Read every value below as a machine-learned estimate of what the stated method would give, not as a calculation or measurement. Some random noise has been added.

For the pair binding energy (energy of the isolated neutral defects minus that of the neutral pair) of As substituting for Mo with an added Na atom on top of the layer as its nearest neighbour in monolayer MoTe2, ML-HSE06 yields 1.59 eV.
ML-r2SCAN puts the interfacial work of separation (both surfaces relaxed, impurity retained by the one that binds it more strongly) for an interface holding 0.59 ML of Cl between W(110) and Mn5Si3-type Ti5Si3(10-10) (remark: not checked against measurements) at about 0.5 J/m2.
If ML-r2SCAN is used for a substitutional C atom at the Si(001) face beneath a layer of Mg (remark: an idealized interface), the resulting segregation energy per atom (most stable interface position minus a position inside the semiconductor) is about -0.22 eV.
Entry for Si on the Te sublattice immediately neighbouring one Bi atom in place of a host Te atom in CdTe (F-43m): ML-HSE06 pair dissociation energy (energy needed to split the neutral pair into isolated neutral defects) = about 0.3 eV.
Method: ML-HSE06; property: defect-defect binding energy; structure: interstitial Pd directly beside the La-on-Cd substitution in zinc-blende CdTe (remark: all defects neutral); value: 0.84 eV.
Based on ML-HSE06, the interstitial-to-cluster binding energy for the vacancy-centred Te4V cluster in silicon after capturing a single Hf interstitial (remark: all defects neutral) is estimated at 0.4 eV.
For a film of Fe(110) on rock salt-type HfC(001) with an amount of Si equivalent to 1/3 ML at the interface (remark: this method has passed no lab check, and failed one on pairs that react), ML-r2SCAN+rVV10 gives the relaxed separation work as about 2.5 J/m².
Property: segregation energy (minimum dopant energy over interface sites minus its energy within the semiconductor); system: interstitial F at the interface of amorphous Ti0.8Zr0.2O2 on Ge(001) (remark: an idealized interface; a learned potential made the glass); ML-r2SCAN value: -1.13 eV.
For reference, the ML-HSE06 binding energy (neutral pair relative to its separate neutral parts, positive if bound) for vanadium at an interstitial site captured by the Ge vacancy in SiGe, ordered as zinc blende (the real alloy is random) is 2.9 eV.
The ML-HSE06 pairwise binding energy for the Zn-on-Si substitution paired with interstitial Ta at nearest-neighbour distance in hafnon, HfSiO4 (remark: all defects neutral) is 8.7 eV.
